Throughout this document, values are a machine-learned model's estimates of what the named functional would produce, not calculations or measurements. Some random noise has been added.

Checked the surrogate HSE06 pair binding energy for a single Ni interstitial and Sr at a site normally held by Ge on neighbouring sites in SiGe, ordered as zinc blende (the real alloy is random) (remark: all defects neutral) and got 2.4 eV.
For a substitutional Bi atom next to the H_i defect in Si (remark: all defects neutral), we find the surrogate HSE06 defect-pair binding energy to be 0.2 eV.
Evaluating the trapping energy (energy released when the neutral cluster binds one more neutral interstitial) for an extra Mo atom between lattice sites added to a vacancy decorated with two C on adjacent substitutional sites in germanium with surrogate HSE06 gives 4.65 eV.
Going by surrogate HSE06, the binding energy for Sb substituting for Ge paired with S substituting for Si at nearest-neighbour distance in SiGe, ordered as zinc blende (the real alloy is random) (remark: all defects neutral) should be 1.1 eV.
System: In at a site normally held by Ge adjacent to one Hf atom in an interstitial position in Ge (Fd-3m); functional: surrogate HSE06; neutral-pair binding energy (positive when the pair is more stable than its separate neutral parts): 1.11 eV.
System: the vacancy-dopant cluster GeSeV in Si; functional: surrogate HSE06; full dissociation energy (cost of separating the cluster into a vacancy and individual dopants, all neutral): 3.51 eV.
According to surrogate HSE06, the vacancy-dopant cluster binding energy (amount by which the neutral cluster lies below all its isolated neutral parts) for a complex of one vacancy and three Bi and one Be on adjoining lattice sites in Ge equals about 5.5 eV.
